In place of calculations or measurements, all entries below give a machine-learned model's estimate of what the named method would yield. Some random noise has been added.

Within the ML-HSE06 approximation, the complex binding energy for neutral pair from neutral constituents (positive if bound) for interstitial C next to interstitial Mn in diamond-cubic Ge (Fd-3m) takes the value about 2.2 eV.
Next is the (S(Si)–Li(Si)) defect complex in elemental silicon (Si), where ML-HSE06 puts the pair binding energy (isolated defects minus complex) for neutral pair from neutral constituents at about 3.1 eV.
This section concerns a vacancy decorated with three Sb on adjacent substitutional sites in germanium (Ge) after capturing interstitial F (remark: all defects neutral), whose stepwise interstitial binding energy in ML-HSE06 is 1.76 eV.
The ML-HSE06 functional places the binding energy (positive if they attract) (between neutral defects) for a defect pair of Cd on a lattice site and Na on a lattice site in Ge at about 1.40 eV.
Estimated total complex binding energy (summed formation energies of the neutral constituents minus that of the neutral cluster) for the vacancy-dopant cluster SGe3V in elemental silicon (ML-HSE06): about 4.0 eV.
Applied to the carbon-antimony pair (C_Ge–Sb_Ge) in Ge, ML-HSE06 gives the binding energy (neutral defects, isolated defects minus complex) as about 0.4 eV.
Result for interstitial O next to interstitial Zr in diamond cubic Si (Fd-3m), ML-HSE06 level, binding energy (positive if they attract) (between neutral defects): 0.72 eV.
Within the ML-HSE06 approximation, the E_bind for neutral defects (positive = bound) for a substitutional beryllium dopant neighboring a substitutional lanthanum dopant (Be_{Ge}–La_{Ge}) in Ge takes the value 1.55 eV.
ML-HSE06 puts the binding energy (positive if they attract) (between neutral defects) for the Se-Pd pair (Se(Ge)–Pd(Ge)) in zinc-blende SiGe (long-range-ordered alloy) at 1.9 eV.
For a Br dopant on a Si site neighboring C in an interstitial position in zincblende SiGe (F-43m, alloy with ordered site occupancy), the ML-HSE06 association energy for neutral pair from neutral constituents (isolated defects minus complex) is about 1.4 eV.
Within ML-HSE06, the E_b (positive = bound) for neutral defects for the Hf_i–Hf_i complex in zincblende SiGe (compositionally ordered alloy) comes to about 1.2 eV.
Question: For Se on Ge's site next to interstitial Pt in zinc-blende SiGe (F-43m, an ordered alloy), what is the binding energy E$_{b}$ for neutral pair from neutral constituents (positive if bound) in ML-HSE06? Answer: about 1.2 eV.
The entry for a complex of one vacancy and one Zn and two Mg on adjoining lattice sites in Ge (germanium) (remark: all defects neutral) records the ML-HSE06 total cluster binding energy as 3.4 eV.
According to ML-HSE06, the total binding energy (neutral cluster relative to all its separate neutral parts, positive if bound) for a vacancy decorated with two Be and two P on adjacent substitutional sites in Ge equals 4.45 eV.
According to ML-HSE06, the pair binding energy (> 0 is attractive) for neutral pair from neutral constituents for substitutional Bi next to substitutional Sc (BiSi–ScSi) in diamond cubic silicon equals about 1.7 eV.
